A fitted model's guesses for known or invented materials:

ML-r2SCAN meta-GGA gives Ag2Mo2O7 (100) (space group Imma) an IP of 6.27 eV. ML-r2SCAN meta-GGA gives a neutral In vacancy in CeAg2In (space group Fm-3m) (In-rich) a formation energy of 2.44 eV.